# Properties predicted by machine learning for known or invented materials

ML-r²SCAN run on Nb3As [Pm-3n] finished: ħω_p = 2.70 eV
ML-r²SCAN run on PtHfY [P4/nmm, no. 129] finished: ħω_p = 3.60 eV
ML-r²SCAN run on Mn14Si7Ag3HgAu21 [P2, no. 3] finished: ħω_p = 3.06 eV
ML-r²SCAN run on LaNiSn [P-62m] finished: ħω_p = 1.95 eV
ML-r²SCAN run on Zn3RhBa2Ge4 [P-4m2, no. 115] finished: ħω_p = 4.34 eV
ML-r²SCAN run on Ga3Ir4MgSr2 [P-4m2, no. 115] finished: ħω_p = 3.34 eV
ML-r²SCAN run on InCoGaSc [F-43m, no. 216] finished: ħω_p = 2.33 eV
ML-r²SCAN run on RhPt3Au4 [P4/mmm] finished: ħω_p = 5.55 eV
ML-r²SCAN run on Zn8Mg3Ca [P3m1, no. 156] finished: ħω_p = 4.80 eV
ML-r²SCAN run on Zn3Pd6Mn [P21/m, no. 11] finished: ħω_p = 3.89 eV
ML-r²SCAN run on Sn9Sc3YSb3 [Cmmm, no. 65] finished: ħω_p = 4.49 eV
ML-r²SCAN run on Ag7In7Cr2Sr2 [I4/mmm, no. 139] finished: ħω_p = 4.06 eV
ML-r²SCAN run on ReCo2Ir [Cmcm] finished: ħω_p = 2.94 eV
ML-r²SCAN run on Au8Pd4Bi2Zn3Mg2 [Immm, no. 71] finished: ħω_p = 4.87 eV
ML-r2SCAN+rVV10 run on La5Y10Zn3Se12 [Amm2] finished: ħω_p = 2.53 eV
ML-r²SCAN run on Pd9Mo2SnV2 [Pmmn, no. 59] finished: ħω_p = 2.65 eV
ML-r²SCAN run on Sc3Ge2Ga7 [Cmmm, no. 65] finished: ħω_p = 4.51 eV
ML-r2SCAN, from the Fermi surface run on Al2Fe3Tm [P6/mmm, no. 191] finished: directionally averaged Drude plasma energy = 3.18 eV
ML-r²SCAN run on MgNiSn2 [Cmcm] finished: ħω_p = 4.94 eV
ML-r²SCAN run on ordered Sr0.5Ca0.5AlGa [P2, no. 3] finished: ħω_p = 2.44 eV
ML-r2SCAN+rVV10 run on Bi4Ag3LaBa2 [P-4m2, no. 115] finished: ħω_p = 3.48 eV
ML-r²SCAN run on Cu3Zn2Al [P-3m1] finished: ħω_p = 8.56 eV
ML-r²SCAN run on Mn2CrZr [P4/mmm, no. 123] finished: ħω_p = 4.73 eV
ML-r²SCAN run on YSi7Ge2Sb2Pt [P-3m1, no. 164] finished: ħω_p = 2.15 eV